Estimated by a model fitted to DFT

With ML-HSE06, we obtain for a Mo_Al substitution next to substitutional Y on the Al sublattice in theta-Al2O3 (remark: shallow levels aren't counted) a transition level above valence band (+1/0) of 3.72 eV. With ML-predicted HSE06, we obtain for a complex of F in place of one O atom and S on the O site in argutite (GeO2) (remark: shallow levels aren't counted) a +3/+1 thermodynamic level (from VBM) of 0.52 eV. With ML-HSE06, we obtain for the Si_O-N_i complex in baddeleyite-type HfO2 (remark: shallow levels aren't counted) a location of ε(-1/-3) above the valence band edge of 4.21 eV. With surrogate HSE06, we obtain for a nearest-neighbor pair of a vacancy on the Zr site and N replacing an O atom in monoclinic ZrO2 (P21/c) (remark: shallow levels aren't counted) a ε(-2/-3) above the valence band maximum of 2.9 eV. With ML-estimated HSE06, we obtain for the V_Mg defect and a single Ge atom replacing Mg side by side in rock-salt MgO (remark: shallow levels aren't counted) a +1/0 level relative to the VBM of 0.45 eV. Calculations on the C_O-V_Ga complex in beta-Ga2O3 with ML-HSE06 (remark: shallow levels aren't counted) yield a transition level above valence band (+5/+4) of 1.5 eV. With surrogate HSE06, we obtain for the La_Al substitutional defect directly beside Sr occupying one Al site in wurtzite AlN (remark: shallow levels aren't counted) a E(0/-1) − E_VBM of 1.37 eV. With ML-estimated HSE06, we obtain for the Ga_Si-Te_N complex in β-Si3N4 (remark: shallow levels aren't counted) a +1/0 thermodynamic level (from VBM) of 1.17 eV. With ML-HSE06, we obtain for a complex of a W atom occupying a Ga site and an Y_Ga substitution in zinc-blende GaSb (remark: shallow levels aren't counted) a E(+1/0) − E_VBM of 0.52 eV. With surrogate HSE06, we obtain for the Si_Ge-Sr_Si complex in zinc-blende SiGe (F-43m) (an ordered alloy) (remark: shallow levels aren't counted) an energy of the -1/-2 transition above the valence band top of 0.94 eV. With surrogate HSE06, we obtain for Cd at a site normally held by W next to the Cu_W substitutional defect in bulk 2H-WS2 (remark: shallow levels aren't counted) an energy of the 0/-1 transition above the valence band top of 0.22 eV. Calculations on a complex of Ga on the F sublattice and Ta substituting for Ca at nearest-neighbour separation in fluorite CaF2 with ML-estimated HSE06 (remark: shallow levels aren't counted) yield a thermodynamic charge transition level (-2/-3) from the valence band of 9.3 eV. With ML-estimated HSE06, we obtain for the first-neighbour pair formed by Nb substituting for Ga and As on the N sublattice in hexagonal GaN (remark: shallow levels aren't counted) a transition level for +1/0 relative to the VBM of 2.59 eV. Calculations on a complex of boron on the hafnium site and carbon replacing an oxygen atom in Hf0.5Zr0.5O2 in hafnia's polar orthorhombic form, with Hf and Zr in alternate (001) planes with estimated HSE06 (remark: shallow levels aren't counted) yield a +1/-3 ionization level above the VBM of 3.7 eV. Calculations on the Cl interstitial adjacent to H at an interstitial site in 4H-SiC (P63mc) with estimated HSE06 (remark: shallow levels aren't counted) yield a transition level for 0/-2 relative to the VBM of 3.09 eV.